Surrogate-model predictions

With estimated r2SCAN+rVV10, we obtain for AuSn<sub>4</sub>(001)/FeNi(101) a work of separation of 2.36 J/m².
Calculations on Nb<sub>2</sub>GaC(0001)/NdN(100) with estimated r2SCAN+rVV10 (remark: this method failed a lab check: work of separation) yield a work of separation of 2.55 J/m².
With estimated r2SCAN+rVV10, we obtain for Pb(001)/ReO<sub>3</sub>(110) (remark: this method has passed no lab check, and failed one on pairs that react) a work of separation of 0.55 J/m².
With estimated r2SCAN+rVV10, we obtain for I-42m Cu2CdGeSe4(001) on Pnma LaAsTe(001) a work of separation of 0.73 J/m².
Calculations on TaO<sub>2</sub>(101)/WC(11-20) with estimated r2SCAN+rVV10 yield a work of separation of 4.02 J/m².
Calculations on C2 Ni5Ge3(100) on I41/amd ZrSiO4(100) with estimated r2SCAN+rVV10 (remark: this method failed a lab check: work of separation) yield a work of separation of 1.05 J/m².
With estimated r2SCAN+rVV10, we obtain for cubic La(111)/PdCu<sub>3</sub>(111) a work of separation of 2.92 J/m².
Calculations on NdTe(100)/Cu<sub>2</sub>HgSiTe<sub>4</sub>(001) with estimated r2SCAN+rVV10 (remark: this method failed a lab check: work of separation) yield a work of separation of 0.93 J/m².